Machine-learning estimates for real and hypothetical materials

Crystal	Functional	Remark	Result
In0.0625Al0.0625Ga0.875Sb/In0.125Al0.8125Ga0.0625As0.5625Sb0.4375 interface, strained to GaAs (001)	ML-HSE06 with spin–orbit coupling	this method failed a lab check	barrier height for electrons going from In0.0625Al0.0625Ga0.875Sb to In0.125Al0.8125Ga0.0625As0.5625Sb0.4375 -0.06 eV
Hg0.6875Cd0.3125S0.6875Se0.3125/Ge0.875Sn0.125 interface, strained to InP (001)	ML-HSE06 with spin–orbit coupling	this method failed a lab check	barrier height for electrons going from Hg0.6875Cd0.3125S0.6875Se0.3125 to Ge0.875Sn0.125 0.57 eV
Ge/In0.0625Al0.9375As0.9375P0.0625 on InP(110)	ML-HSE06 with spin–orbit coupling	this method failed a lab check	barrier height for electrons going from Ge to In0.0625Al0.9375As0.9375P0.0625 0.66 eV
ZnS0.6875Te0.3125/Al0.4375Ga0.5625As interface, strained to GaAs (110)	ML-HSE06 with spin–orbit coupling	this method failed a lab check	barrier height for electrons going from ZnS0.6875Te0.3125 to Al0.4375Ga0.5625As 0.38 eV
In0.5625Al0.4375Sb/In0.75Al0.25Sb interface, strained to InP (001)	ML-HSE06 with spin–orbit coupling	this method failed a lab check	barrier height for electrons going from In0.5625Al0.4375Sb to In0.75Al0.25Sb -0.17 eV
In0.125Ga0.875As/In0.5Ga0.5P interface, strained to Ge (001)	ML-HSE06 with spin–orbit coupling	this method failed a lab check	barrier height for electrons going from In0.125Ga0.875As to In0.5Ga0.5P 0.32 eV
Al0.9375Ga0.0625As/Al0.25Ga0.75P interface, strained to GaAs (001)	ML-HSE06 with spin–orbit coupling	this method failed a lab check	barrier height for electrons going from Al0.9375Ga0.0625As to Al0.25Ga0.75P -0.16 eV
Zn0.375Cd0.625Se/Al0.0625Ga0.9375Sb on Al0.375Ga0.625Sb(001)	ML-HSE06 with spin–orbit coupling	this method failed a lab check	barrier height for electrons going from Zn0.375Cd0.625Se to Al0.0625Ga0.9375Sb 0.51 eV
Zn0.1875Cd0.8125Te/MgS0.0625Te0.9375 on Zn0.125Cd0.875Te(001)	ML-HSE06 with spin–orbit coupling	this method failed a lab check	barrier height for electrons going from Zn0.1875Cd0.8125Te to MgS0.0625Te0.9375 0.85 eV
CdS0.625Te0.375/MgS0.3125Se0.1875Te0.5 on AlAs0.55Sb0.45(001)	ML-HSE06 with spin–orbit coupling	this method failed a lab check	barrier height for electrons going from CdS0.625Te0.375 to MgS0.3125Se0.1875Te0.5 1.27 eV
Al0.9375Ga0.0625As0.75P0.25/Ge interface, strained to Si0.875Sn0.125 (110)	ML-HSE06 with spin–orbit coupling	this method failed a lab check	barrier height for electrons going from Al0.9375Ga0.0625As0.75P0.25 to Ge 0.04 eV
In0.9375Ga0.0625As/In0.125Ga0.875Sb interface, strained to InAs (110)	ML-HSE06 with spin–orbit coupling	this method failed a lab check	barrier height for electrons going from In0.9375Ga0.0625As to In0.125Ga0.875Sb 0.92 eV
InAs0.875Sb0.125/In0.6875Al0.3125As0.6875Sb0.3125 interface, strained to ZnTe (001)	ML-HSE06 with spin–orbit coupling	this method failed a lab check	barrier height for electrons going from InAs0.875Sb0.125 to In0.6875Al0.3125As0.6875Sb0.3125 0.51 eV
In0.4375Ga0.5625As0.4375Sb0.5625/GaSb interface, strained to In0.875Al0.125As (001)	ML-HSE06 with spin–orbit coupling	this method failed a lab check	barrier height for electrons going from In0.4375Ga0.5625As0.4375Sb0.5625 to GaSb 0.52 eV
In0.125Al0.0625Ga0.8125As/In0.5Ga0.5As0.75P0.25 interface, strained to InP (110)	ML-HSE06 with spin–orbit coupling	this method failed a lab check	barrier height for electrons going from In0.125Al0.0625Ga0.8125As to In0.5Ga0.5As0.75P0.25 0.04 eV
InAs0.8125Sb0.1875/In0.5625Al0.4375As interface, strained to AlAs0.125Sb0.875 (110)	ML-HSE06 with spin–orbit coupling	this method failed a lab check	barrier height for electrons going from InAs0.8125Sb0.1875 to In0.5625Al0.4375As 0.28 eV
Zn0.9375Cd0.0625S0.1875Se0.8125/In0.25Al0.75As on In0.75Al0.25P(110)	ML-HSE06 with spin–orbit coupling	this method failed a lab check	barrier height for electrons going from Zn0.9375Cd0.0625S0.1875Se0.8125 to In0.25Al0.75As 0.51 eV
Al0.3125Ga0.6875As/In0.1875Ga0.8125As0.625P0.375 interface, strained to Ge (110)	ML-HSE06 with spin–orbit coupling	this method failed a lab check	barrier height for electrons going from Al0.3125Ga0.6875As to In0.1875Ga0.8125As0.625P0.375 -0.23 eV
GaAs0.1875Sb0.8125/InAs0.125P0.875 on InP(001)	ML-HSE06 with spin–orbit coupling	this method failed a lab check	barrier height for electrons going from GaAs0.1875Sb0.8125 to InAs0.125P0.875 -0.43 eV
AlAs0.0625Sb0.9375/AlAs0.25Sb0.75 interface, strained to AlSb (001)	ML-HSE06 with spin–orbit coupling	this method failed a lab check	barrier height for electrons going from AlAs0.0625Sb0.9375 to AlAs0.25Sb0.75 -0.21 eV
ZnO/In0.125Al0.1875Ga0.6875N interface, strained to Al0.25Ga0.75N (0001)	ML-HSE06 with spin–orbit coupling	this method failed a lab check	barrier height for electrons going from ZnO to In0.125Al0.1875Ga0.6875N 0.21 eV
GaSb/In0.375Ga0.625As0.375Sb0.625 interface, strained to GaSb (110)	ML-HSE06 with spin–orbit coupling	this method failed a lab check	barrier height for electrons going from GaSb to In0.375Ga0.625As0.375Sb0.625 -0.48 eV
CdTe/Hg0.375Cd0.625S0.25Te0.75 interface, strained to MgSe0.5Te0.5 (001)	ML-HSE06 with spin–orbit coupling	this method failed a lab check	barrier height for electrons going from CdTe to Hg0.375Cd0.625S0.25Te0.75 -0.74 eV
Zn0.25Mg0.75S0.8125Se0.1875/In0.3125Ga0.6875As interface, strained to GaAs (110)	ML-HSE06 with spin–orbit coupling	this method failed a lab check	barrier height for electrons going from Zn0.25Mg0.75S0.8125Se0.1875 to In0.3125Ga0.6875As -0.61 eV
AlAs0.25P0.75/Si0.34375Ge0.5625Sn0.09375 interface, strained to Ge (110)	ML-HSE06 with spin–orbit coupling	this method failed a lab check	barrier height for electrons going from AlAs0.25P0.75 to Si0.34375Ge0.5625Sn0.09375 0.12 eV
ZnSe0.9375Te0.0625/MgS0.8125Se0.125Te0.0625 interface, strained to GaAs (110)	ML-HSE06 with spin–orbit coupling	this method failed a lab check	barrier height for electrons going from ZnSe0.9375Te0.0625 to MgS0.8125Se0.125Te0.0625 0.51 eV
GaAs0.3125Sb0.6875/In0.875Ga0.125As interface, strained to In0.5625Ga0.4375As (110)	ML-HSE06 with spin–orbit coupling	this method failed a lab check	barrier height for electrons going from GaAs0.3125Sb0.6875 to In0.875Ga0.125As -0.67 eV
Ge/GaAs0.625P0.3125Sb0.0625 interface, strained to GaAs (001)	ML-HSE06 with spin–orbit coupling	this method failed a lab check	barrier height for electrons going from Ge to GaAs0.625P0.3125Sb0.0625 0.13 eV
AlAs0.25P0.75/Zn0.125Cd0.875S on GaP0.6875Sb0.3125(001)	ML-HSE06 with spin–orbit coupling	this method failed a lab check	barrier height for electrons going from AlAs0.25P0.75 to Zn0.125Cd0.875S -0.46 eV
In0.625Al0.375As0.4375Sb0.5625/Zn0.3125Mg0.6875Se0.0625Te0.9375 on GaAs0.3125Sb0.6875(001)	ML-HSE06 with spin–orbit coupling	this method failed a lab check	barrier height for electrons going from In0.625Al0.375As0.4375Sb0.5625 to Zn0.3125Mg0.6875Se0.0625Te0.9375 0.71 eV
In0.125Ga0.875As0.6875P0.3125/Al0.25Ga0.75As0.5P0.5 interface, strained to InP (110)	ML-HSE06 with spin–orbit coupling	this method failed a lab check	barrier height for electrons going from In0.125Ga0.875As0.6875P0.3125 to Al0.25Ga0.75As0.5P0.5 0.31 eV
InAs/Al0.5625Ga0.4375As interface, strained to GaAs (001)	ML-HSE06 with spin–orbit coupling	this method failed a lab check	barrier height for electrons going from InAs to Al0.5625Ga0.4375As 0.99 eV